The numbers that follow are not calculations or measurements: all are machine-learned estimates of what the specified method would give. Some random noise has been added.

We report the surrogate HSE06 E$_{bind}$ (neutral pair from neutral constituents, positive = bound) for a defect pair of a substitutional oxygen atom and sulfur at an interstitial site ($\mathrm{O_{Si}}$–$\mathrm{S_{i}}$) in Si-I as 2.85 eV.
The surrogate HSE06 value of the binding energy (drop in energy from two distant neutral defects to one neutral pair) for one tellurium atom in place of a host Se atom with chlorine occupying one Se site as its nearest neighbour in WSe₂ monolayer is 0.7 eV.
In this work, the relaxed work of separation (cost per unit area of detaching the film, with the impurity on the more favourable face) for the W(110)/RhSi(001) interface with a sheet density of 3.4e14 nitrogen atoms per cm² (remark: not checked against measurements) at the surrogate r2SCAN level is about 2.5 J m⁻².
For the pairing energy (> 0 is attractive) for neutral pair from neutral constituents for the (Ru_Ge + Se_Si) complex in zinc-blende Si0.5Ge0.5 (F-43m, cubic, an ordered alloy), the surrogate HSE06 value is 2.0 eV.
For the binding energy (neutral pair from neutral constituents, positive = bound) for Ti$_{\mathrm{Al}}$–W$_{\mathrm{i}}$ in AlAs, the surrogate HSE06 value is 1.31 eV.
Result for a defect pair in MoS₂ monolayer with the copper adatom next to the silicon-on-S substitution, surrogate HSE06 level, binding energy (separated minus paired, all defects neutral): about 2.3 eV.
Evaluating the relaxed separation energy per unit area for Au(111) in contact with TaSi₂(112̄1) across an interface containing a sheet density of 6.1e14 carbon atoms per cm² (remark: this method has passed no lab check, and failed one on pairs that react) with surrogate r2SCAN+rVV10 gives 2.1 J m⁻².
